* MgTe₂(110) [Pa-3] on an InGaO₃(0001) [P6₃/mmc] substrate, fit 2: ML-r²SCAN+rVV10 with HSE06 band edges valence offset (film less substrate) 2.95 eV
* K₂PtCl₄(100) [P4/mmm] on a MoSe₂(0001) [P6₃/mmc] substrate, fit 2: ML-r²SCAN+rVV10 with HSE06 band edges valence offset (film less substrate) -0.08 eV
* Ba₂PdF₆(100) [Cmce] on a CuScO₂(10-10) [P6₃/mmc] substrate: ML-r²SCAN+rVV10 with HSE06 band edges valence offset (film less substrate) -2.18 eV
* ZnGa₂Se₄(100) [I-4] on a TlB₄(001) [Pnma] substrate: ML-r²SCAN+rVV10 with HSE06 band edges valence offset (film less substrate) -1.13 eV
* Pnma LaLuO3(100) on P3221 SiO2(01-11): ML-r²SCAN+rVV10 with HSE06 band edges valence offset (film less substrate) 1.97 eV
* Cu₂SiS₃(010) [Cc] on an InSb(110) [F-43m] substrate: ML-r²SCAN+rVV10 with HSE06 band edges valence offset (film less substrate) -0.68 eV
* Zn₃P₂(100) [P4₂/nmc] on a ScAlN₂(110) [Pmc2₁] [wurtzite (10-10)] substrate: ML-r²SCAN+rVV10 with HSE06 band edges valence offset (film less substrate) 2.03 eV
* SrNb₂O₆(101) [P2₁/c] on a HfS₂(0001) [P-3m1] substrate: ML-r²SCAN+rVV10 with HSE06 band edges valence offset (film less substrate) -0.98 eV
* P41212 SiO2(001) on P3121 Te(10-10): ML-r²SCAN+rVV10 with HSE06 band edges valence offset (film less substrate) -4.03 eV
* MoTe₂(0001) [P6₃/mmc] on a TaON(11-1) [P2₁/c] substrate: ML-r²SCAN+rVV10 with HSE06 band edges valence offset (film less substrate) 1.89 eV
* CaMg₂N₂(0001) [P-3m1] on a Ge(100) [Fd-3m] substrate: ML-r²SCAN+rVV10 with HSE06 band edges valence offset (film less substrate) -1.11 eV
* CaF₂(111) [Fm-3m] on a ZnSnAs₂(110) [I-42d] substrate: ML-r²SCAN+rVV10 with HSE06 band edges valence offset (film less substrate) -5.47 eV
* C2/c YNbO4(010) on F-43m CdS(111)A: ML-r²SCAN+rVV10 with HSE06 band edges valence offset (film less substrate) -2.41 eV
* P21/c LaTaO4(001) on P-3m1 Pd3P2S8(0001): ML-r²SCAN+rVV10 with HSE06 band edges valence offset (film less substrate) 0.31 eV
* SrS(100) [Fm-3m] on a BaSb₂O₆(11-20) [P-31m] substrate: ML-r²SCAN+rVV10 with HSE06 band edges valence offset (film less substrate) 2.20 eV
* Fm-3m PbF2(110) on P4/nmm SmSF(001): ML-r²SCAN+rVV10 with HSE06 band edges (remark: 4f levels left out) valence offset (film less substrate) -1.70 eV